Estimated by a model fitted to DFT

crystal & symmetry & case & functional & remark & result \\
\hline
β-Ga2O3 & - & germanium–sodium defect pair (Ge_Ga–Na_i) & ML-HSE06 & shallow levels aren't counted & E(+2/0) - E_VBM 4.03 eV \\
baddeleyite (ZrO2) & - & silver–oxygen defect pair (Ag_Zr–O_i) & surrogate HSE06 & shallow levels aren't counted & E(-2/-3) - E_VBM 2.09 eV \\
quartz (SiO2) & P3_221 & germanium–lithium defect pair (GeSi–LiSi) & ML-HSE06 & shallow levels aren't counted & E(0/-1) - E_VBM 2.23 eV \\
rock-salt MgO & - & zirconium–potassium defect pair (Zr_Mg–K_i) & ML-HSE06 & shallow levels aren't counted & E(+3/+2) - E_VBM 4.26 eV \\
monoclinic HfO2 & - & yttrium–nitrogen defect pair (Y_Hf–N_i) & estimated HSE06 & shallow levels aren't counted & E(0/-1) - E_VBM 2.82 eV \\
B4 ZnO & - & hafnium–copper defect pair (Hf_Zn–Cu_i) & ML-HSE06 & shallow levels aren't counted & E(+3/+1) - E_VBM 2.32 eV \\
zinc-blende InP & - & yttrium–vacancy defect pair (YIn–VP) & ML-estimated HSE06 & shallow levels aren't counted & E(+1/-1) - E_VBM 1.08 eV \\
zinc-blende AlAs & F-43m & Sc on Al's site next to Si on As's site & ML-HSE06 & shallow levels aren't counted & E(0/-1) - E_VBM 0.14 eV \\